According to ML-r2SCAN+rVV10 with HSE06 band edges, strontium substituting for cadmium in ordered CdTe₀.₇₅Se₀.₂₅ (P4̄3m) (remark: further charges may be stable) has a transition level above valence band (+1/0) of 0.01 eV.